* Rb₄PbP₂S₈ [R3]: ML-r2SCAN+rVV10 shifted to the HSE06 gap birefringence (λ = 589 nm) 0.092
* InCa₂Al₄(CO₃)₄(OH)₈Cl [P4/nmm]: ML-r2SCAN+rVV10 shifted to the HSE06 gap birefringence (λ = 589 nm) 0.026
* Cs₃Nd(PO₄)₂ [P3̄m1]: ML-r2SCAN shifted to the HSE06 gap birefringence (λ = 589 nm) 0.0119
* B₁₂H₁₂BrPS [P1̄]: ML-r2SCAN+rVV10 shifted to the HSE06 gap birefringence (λ = 589 nm) 0.134
* KNiAg₂P₂S₈ [I4̄2m]: ML-r2SCAN+rVV10 shifted to the HSE06 gap birefringence (λ = 589 nm) 0.67
* CaLu₂ZrS₆ [C2/m]: ML-r2SCAN+rVV10 shifted to the HSE06 gap birefringence (λ = 589 nm) 0.184
* Rb₃PuGe₂O₇ [Cmcm]: ML-r2SCAN shifted to the HSE06 gap birefringence (λ = 589 nm) 0.026
* Cs₃Sc₂S₁₁ [P2₁/c]: ML-r2SCAN+rVV10 shifted to the HSE06 gap birefringence (λ = 589 nm) 0.214
* Mg₂I₃Cl [R3̄]: ML-r2SCAN+rVV10 shifted to the HSE06 gap birefringence (λ = 589 nm) 0.031
* Cs₁₆Fe₈CoW₇S₃₂ [P1̄]: ML-r2SCAN+rVV10 shifted to the HSE06 gap birefringence (λ = 589 nm) 0.54
* Cd₂Co₃O₈ [P1̄]: ML-r2SCAN+U shifted to the HSE06 gap birefringence (λ = 589 nm) 0.45
* V₂FeRuAs₂ [Pm]: ML-r2SCAN shifted to the HSE06 gap birefringence (λ = 589 nm) 0.230